Machine-learning estimates for materials that may not exist (not simulated directly):

ML-r2SCAN+rVV10 run on cubic Ag(110)/hexagonal YSi₂(112̄0) interface, coincidence cell 4 (remark: this method failed a lab check) finished: separation work = 1.70 J/m2
ML-r2SCAN+rVV10 run on Fm-3m PbSe(100) on P21/m MoTe2(001) (remark: this method failed a lab check) finished: separation work = 0.38 J/m2
ML-r2SCAN+rVV10 run on orthorhombic Bi₂GeO₅(100)/trigonal V₆C₅(0001) interface (remark: this method failed a lab check) finished: separation work = 3.28 J/m2
ML-r2SCAN+rVV10 run on monoclinic PbTi₃O₇(001)/trigonal BaMg₂P₂(0001) interface (remark: this method failed a lab check) finished: separation work = 1.20 J/m2
ML-r2SCAN+rVV10 run on tetragonal LaOCl(001)/tetragonal K₂PtCl₄(111) interface (remark: this method failed a lab check) finished: separation work = 0.32 J/m2
ML-r2SCAN+rVV10 run on cubic Al(111)/orthorhombic NiSb₂(101) interface (remark: this method failed a lab check) finished: separation work = 1.45 J/m2
ML-r2SCAN+rVV10 run on tetragonal HfSiS(001)/tetragonal TaAs(001) interface (remark: this method failed a lab check) finished: separation work = 2.51 J/m2
ML-r2SCAN+rVV10 run on cubic NbRuSb(100)/trigonal La₂O₂S(0001) interface, coincidence cell 3 (remark: this method failed a lab check) finished: separation work = 1.41 J/m2
ML-r2SCAN+rVV10 run on cubic Li(100)/tetragonal Mo₅Ge₃(110) interface (remark: this method failed a lab check) finished: separation work = 2.15 J/m2
ML-r2SCAN+rVV10 run on trigonal Sc₂C(0001)/cubic Au(111) interface, coincidence cell 2 (remark: this method failed a lab check) finished: separation work = 3.80 J/m2
ML-r2SCAN+rVV10 run on tetragonal Mo₅Si₃(101)/monoclinic ZrO₂(110) interface (remark: this method failed a lab check) finished: separation work = 1.94 J/m2
ML-r2SCAN+rVV10 run on hexagonal ZrB₂(101̄1)/cubic Ge(111) interface (remark: this method failed a lab check) finished: separation work = 2.34 J/m2
ML-r2SCAN+rVV10 run on Fm-3m Cs2TeCl6(111) on Fm-3m TaN(100) (remark: this method failed a lab check) finished: separation work = 0.86 J/m2
ML-r2SCAN+rVV10 run on tetragonal RuO₂(110)/Ca₂B₂O₅(010) (Ima2) interface (remark: this method failed a lab check) finished: separation work = 1.39 J/m2
ML-r2SCAN+rVV10 run on monoclinic Ba₂TiO₄(001)/hexagonal MoSe₂(0001) interface, coincidence cell 2 (remark: this method failed a lab check) finished: separation work = 0.30 J/m2
ML-r2SCAN+rVV10 run on hexagonal La(0001)/hexagonal AuSn(101̄0) interface (remark: this method failed a lab check) finished: separation work = 2.40 J/m2
ML-r2SCAN+rVV10 run on C2/c CaAl4O7(100) on Fm-3m RbF(100) (remark: this method failed a lab check) finished: separation work = 0.77 J/m2
ML-r2SCAN+rVV10 run on tetragonal HfSiS(001)/rhombohedral Sb₂Te₂Se(0001) interface (remark: this method failed a lab check) finished: separation work = 0.30 J/m2
ML-r2SCAN+rVV10 run on cubic Fe₃Si(110)/tetragonal AlInP₂(100) [zincblende (110)] interface (remark: this method failed a lab check) finished: separation work = 2.37 J/m2
ML-r2SCAN+rVV10 run on cubic NaI(110)/orthorhombic CaBr₂(100) interface (remark: this method failed a lab check) finished: separation work = 0.35 J/m2
ML-r2SCAN+rVV10 run on cubic CaF₂(110)/tetragonal Pa(110) interface (remark: this method failed a lab check) finished: separation work = 0.95 J/m2
ML-r2SCAN+rVV10 run on tetragonal Hf₅Te₄(110)/trigonal SrMg₂Sb₂(101̄1) interface (remark: this method failed a lab check) finished: separation work = 0.59 J/m2
ML-r2SCAN+rVV10 run on I-43m Li3NbO4(110) on F-43m GaAs(110) (remark: this method failed a lab check) finished: separation work = 0.46 J/m2
ML-r2SCAN+rVV10 run on cubic LaMg(110)/cubic BAs(110) interface (remark: this method failed a lab check) finished: separation work = 2.31 J/m2